# A fitted model's guesses for possibly hypothetical materials

| crystal | space group | functional | phonon free energy at 100 K [meV atom⁻¹] |
|---|---|---|---|
| rhombohedral Sc₃CuO₆ | No. 148 | ML-r2SCAN meta-GGA | 68.4 |
| monoclinic SbBrF₆ | No. 4 | ML-r2SCAN+rVV10 | 47.0 |
| hexagonal Ga₂Cr₅Sr₃O₁₆ | No. 194 | ML-r2SCAN+U | 67.4 |
| hexagonal TiFr₃F₇ | No. 187 | ML-r2SCAN meta-GGA | 31.0 |
| rhombohedral GeO | No. 148 | ML-r2SCAN+rVV10 | 53.2 |
| hexagonal MnRbF₄ | No. 176 | ML-r2SCAN+U | 41.4 |
| ErSeCl | Pmmn | ML-r2SCAN+rVV10 | 20.2 |
| cubic W₁₆Rh₇Sc₆ | No. 225 | ML-r2SCAN meta-GGA | 26.2 |
| orthorhombic Al₄IrLa | No. 63 | ML-r2SCAN meta-GGA | 34.4 |
| rhombohedral CrPbO₂ | No. 166 | ML-r2SCAN+U | 55.3 |
| tetragonal Mg₅GeBi₂ | No. 140 | ML-r2SCAN meta-GGA | 20.8 |
| rhombohedral NdBa₂Ge₉ | No. 166 | ML-r2SCAN meta-GGA | 14.2 |
| tetragonal BeMn₂GeTe₄ | No. 82 | ML-r2SCAN+rVV10 | 22.0 |
| Ga2SeO4 | I4/m | ML-r2SCAN+rVV10 | 65.3 |
| tetragonal CaSr₂Si₄B₂O₁₄ | No. 121 | ML-r2SCAN meta-GGA | 95.2 |
| RbFeV2Si4O12 | C2/m | ML-r2SCAN+U | 85.2 |
| AlMo2(BO3)3 | C2/c | ML-r2SCAN+U | 105.0 |
| orthorhombic ZrScAgS₄ | No. 74 | ML-r2SCAN+rVV10 | 33.7 |
| rhombohedral Sc₂C₃N₆ | No. 167 | ML-r2SCAN meta-GGA | 111.7 |
| monoclinic Bi₂MgO₄ | No. 8 | ML-r2SCAN+U | 50.5 |
| Ba7Cr(GaO3)6 | Cm | ML-r2SCAN+U | 52.9 |
| Ba3PbF8 | I4/mmm | ML-r2SCAN meta-GGA | 27.9 |
| triclinic La₂RbCl₇ | No. 2 | ML-r2SCAN+rVV10 | 19.0 |
| TcRuSe4 | P21/c | ML-r2SCAN meta-GGA | 33.7 |
| monoclinic IrAgO₂ | No. 11 | ML-r2SCAN meta-GGA | 58.3 |
| orthorhombic CH₃CsN₂O | No. 61 | ML-r2SCAN+rVV10 | 182.5 |
| ZrTa7 | P4/mmm | ML-r2SCAN meta-GGA | 16.0 |
| monoclinic InScS₃ | No. 11 | ML-r2SCAN+rVV10 | 33.8 |
| triclinic Zn₂Cu₂As₂O | No. 2 | ML-r2SCAN meta-GGA | 28.2 |
| cubic SnWPd₂ | No. 225 | ML-r2SCAN meta-GGA | 14.9 |
| monoclinic Ta₂Mg₂O₇ | No. 12 | ML-r2SCAN meta-GGA | 68.1 |
| tetragonal CdLiAs | No. 129 | ML-r2SCAN+rVV10 | 26.2 |